## Co4Fe15Ta4Y2(100) surface (P213)
ML-RPBE results
O adsorption energy (RPBE): -2.12 eV

## As2Ta(20-1) surface (C2/m)
an ML model of the study of adsorption in HSE06 (starting from r²SCAN+rVV10's structures) results
oxygen adsorption energy calculated with the HSE06 hybrid functional: 0.34 eV

## tetragonal GeO2(100)/hexagonal MoS2(0001)
ML-r²SCAN+rVV10 with HSE06 band edges results
valence band offset Ev(GeO2) − Ev(MoS2): -3.54 eV

## BeHgS2 (Amm2)
ML-DFT (r2SCAN) results
conduction-band effective mass: 0.266 m_e

## Bi4ScSi (C2/m)
ML-r²SCAN+rVV10 results
plasma frequency ωp: 4.71 eV

## melt-quenched amorphous Hf0.64Sr0.27Ti0.09O1.73
ML-r²SCAN+rVV10 results
remark: a learned potential made the glass
ΔE_form: -3.62 eV/atom

## BrNdO (P4/nmm), T/K = 300
ML-DFT (r2SCAN) results
κL (isotopically pure): 6.0 W/mK

## BIn3O6 (Pnma)
ML-DFT (r2SCAN) results
remark: without LO-TO splitting
highest optical phonon frequency at Γ: 1037 cm-1

## Gd2O5S2Sn2 (P21/c)
ML-DFT (r2SCAN) results
remark: without LO-TO splitting
highest optical phonon frequency at Γ: 756 cm-1

## amorphous Ag52Si31Te17
ML-r²SCAN+rVV10 results
remark: a learned potential made the glass
density ρ: 6.91 g/cm³

## MoSeS (R3m), (0001) surface
an ML model of the study of adsorption in HSE06+D4 (starting from r²SCAN+rVV10's structures) results
S adsorption energy (HSE06+D4): 1.59 eV

## H-terminated diamond(110) contacted by ScAu
ML-DFT (r2SCAN) results
specific interface energy γi: 0.23 J/m2

## IOU (C2/m)
ML-DFT (r2SCAN) results
K0: 27.8 GPa

## KSe4Tb (P4/nbm), neutral point defect V(K), K-rich growth conditions
ML-r²SCAN+rVV10 results
ΔEf: 2.83 eV

## NaZnAlS3 (Cc), Pr on Na's site
ML-r²SCAN+rVV10 with HSE06 band edges results
remark: further charges may be stable; 4f levels left out
(+/0) CTL above the VBM: 3.45 eV

## Gd2Sc4O9 (P-1)
ML-r²SCAN and HSE06 results
clamped-ion dielectric permittivity ε(∞): 4.06

## BaHf16Sn7Ge8Os32 (R-3m)
ML-DFT (r2SCAN) results
formation energy from the elements: -0.38 eV/atom

## Nb3O9Sc (Cc), temperature: 300
ML-DFT (r2SCAN) results
direction-averaged phonon thermal conductivity of the isotopically pure crystal at 300 K from the Boltzmann transport equation with r2SCAN: 2.35 W/mK

## Ag(111)/WO2(111) stack
ML-r²SCAN+rVV10 results
remark: this method failed a lab check
work of separation W_sep: 1.20 J/m2

## NbSe4Tl3 (Pmmn), point defect Cr(Nb)
ML-hybrid DFT (HSE06) results
remark: further charges may be stable
(+/0) CTL above the VBM: 0.07 eV

## cubic LaPt2(100)/cubic Lu2O3(110)
ML-r²SCAN+rVV10 with HSE06 band edges results
remark: this method failed a lab check
Schottky barrier to the conduction band: 1.67 eV

## ScSb on AlGaAs2(110)
ML-DFT (r2SCAN) results
specific interface energy γi: 0.39 J/m2

## I4LiTl (I-4)
ML-r²SCAN+rVV10 results
estimated VBM–CBM gap: 1.55 eV

## Si2Tc3Y(130) surface (Cccm)
ML-DFT (r2SCAN) results
work function φ: 4.25 eV